* PdPtAg2 (R3m, #160): ML-r²SCAN ρ × λ (best axis) 7.8 ×10⁻¹⁶ Ω m²
* Sc2ZnGa5 (Pbam, #55): ML-r²SCAN ρ × λ (best axis) 13.2 ×10⁻¹⁶ Ω m²
* Tb2Al (I4/mcm, #140): ML-r²SCAN ρ × λ (best axis) 18.6 ×10⁻¹⁶ Ω m²
* Mg4ScTiNb11Al6 (Pmm2, #25): ML-r²SCAN ρ × λ (best axis) 14.6 ×10⁻¹⁶ Ω m²
* CeHf9Al2In3Fe6 (Immm, #71): ML-r²SCAN ρ × λ (best axis) 19.8 ×10⁻¹⁶ Ω m²
* CoCu4Fe5 (P4/mmm, #123): ML-r²SCAN ρ × λ (best axis) 7.5 ×10⁻¹⁶ Ω m²
* Ca2Pt4SrGa3 (P-4m2): ML-r²SCAN ρ × λ (best axis) 17.6 ×10⁻¹⁶ Ω m²
* BeGe5Sb2 (P-4m2, #115): ML-r²SCAN ρ × λ (best axis) 326 ×10⁻¹⁶ Ω m²
* Ba2Ag7Pd12 (P-6, #174): ML-r²SCAN ρ × λ (best axis) 18.7 ×10⁻¹⁶ Ω m²
* Y2Rh2Mg (C2/c): ML-r²SCAN ρ × λ (best axis) 19.8 ×10⁻¹⁶ Ω m²
* Sc4Mn2Nb3Ga2Cu3 (Cm, #8): ML-r²SCAN ρ × λ (best axis) 19.7 ×10⁻¹⁶ Ω m²
* HfZnC (Pmmn, #59): ML-r²SCAN ρ × λ (best axis) 18.1 ×10⁻¹⁶ Ω m²
* LaPtCu4 (P-6m2, #187): ML-r²SCAN ρ × λ (best axis) 9.5 ×10⁻¹⁶ Ω m²
* Sc3AlN (Cmmm, #65): ML-r²SCAN ρ × λ (best axis) 21.3 ×10⁻¹⁶ Ω m²
* Au2Mo3Si4 (Pnma): ML-r²SCAN ρ × λ (best axis) 25.5 ×10⁻¹⁶ Ω m²
* Nb9Pt4Ge (C2/m, #12): ML-r²SCAN ρ × λ (best axis) 16.0 ×10⁻¹⁶ Ω m²
* Mg14CuZn (P-6m2, #187): ML-r²SCAN ρ × λ (best axis) 13.7 ×10⁻¹⁶ Ω m²
* Ba2Ag3AuGa4 (Pm, #6): ML-r²SCAN ρ × λ (best axis) 13.7 ×10⁻¹⁶ Ω m²
* ScCa3As2 (I4mm): ML-r²SCAN ρ × λ (best axis) 42.2 ×10⁻¹⁶ Ω m²
* BaPt2RhMn (P4/mmm, #123): ML-r²SCAN ρ × λ (best axis) 15.5 ×10⁻¹⁶ Ω m²
* La2Pd2Co3 (Cmcm, #63): ML-r²SCAN ρ × λ (best axis) 24.9 ×10⁻¹⁶ Ω m²
* Ce3Sc2Ta2Mn8Pt4 (P2/m): ML-r²SCAN ρ × λ (best axis) 21.0 ×10⁻¹⁶ Ω m²
* Y2Sc2V13Pd2O43 (P312): ML-r²SCAN ρ × λ (best axis) 120 ×10⁻¹⁶ Ω m²
* Sc6Ge2SiSe3 (C2/m, #12): ML-r²SCAN ρ × λ (best axis) 41.8 ×10⁻¹⁶ Ω m²